Machine-learning estimates, not calculations

At the ML-HSE06 level, interstitial N next to interstitial N in monoclinic HfO2 (space group P21/c) (remark: shallow levels aren't counted) shows an ε(4+/2+) − Ev of 1.18 eV.